Machine-learning estimates, not calculations

| crystal | functional | interface separation energy [J m-2] |
|---|---|---|
| I4/mmm SrGa4(103) on I41/amd Sn(100) | ML-estimated r2SCAN+rVV10 | 1.1 |
| InTaO4(010) with a CuAlS2(110) overlayer | ML-estimated r2SCAN+rVV10 | 1.2 |